Estimated by a model fitted to DFT

4H-SiC, chlorine-for-carbon substitution adjacent to an oxygen-for-silicon substitution by estimated DFT-HSE06 → binding energy (Cl_C^× + O_Si^× -> (Cl_C–O_Si)^×, positive means attraction) 4.38 eV
monoclinic HfO2, phosphorus-for-hafnium substitution adjacent to a scandium-for-hafnium substitution by surrogate DFT-HSE06 → binding energy (P_Hf^• + Sc_Hf^• -> (P_Hf–Sc_Hf)^••, positive means attraction) 0.52 eV